Estimated by a model fitted to DFT

Calculations on Zr replacing a Mg atom beside Sn on the Mg site in rock-salt MgO with ML-predicted HSE06 (remark: shallow levels aren't counted) yield a depth of the +4/+2 level below the CBM of 3.06 eV.

With estimated HSE06, we obtain for F on O's site next to Se on O's site in theta-Al2O3 [C2/m] (remark: shallow levels aren't counted) a transition level below conduction band (+3/+2) of 6.04 eV.